Values estimated by a neural network for materials that may not exist (not simulated directly).

Calculations on a film of monoclinic titanium trisulfide (001) on cubic silicon(111), fit 3 with ML-r²SCAN+rVV10 with HSE06 band edges yield a valence offset (film less substrate) of 0.1 eV.

Calculations on the (110) face of Co2Ni in Im-3m, cubic with ML-r²SCAN+rVV10 yield a work function of 4.8 eV.

With ML-r²SCAN+rVV10, we obtain for TlScGeCl6 in P312, trigonal a mean electron effective mass of 9 m_e.

With ML-r²SCAN on a learned potential's paths, we obtain for O vacancy migration in CH4BaN6O4 in P-1, triclinic (ion charge: -2, path: the easiest) a migration barrier of 0.9 eV.

Calculations on the niobium(110)/ML antimony telluride junction with ML-r²SCAN+rVV10 with HSE06 band edges (remark: this method failed a lab check) yield an electron barrier of -0.2 eV.

Calculations on Rh(111) on Ta2O5(100) (B-type pentoxide structure) with ML-r²SCAN+rVV10 with HSE06 band edges yield an electron barrier of 1.2 eV.

Calculations on Eu_Bi in Bi2Te2Se in R-3m, rhombohedral with ML-r²SCAN+rVV10 with HSE06 band edges (remark: further charges may be stable) yield a transition level above valence band (0/-1) of 0.3 eV.

Calculations on K3Th2MgN6 in C2/m, monoclinic with ML-r2SCAN yield a formation energy of -0.7 eV/atom.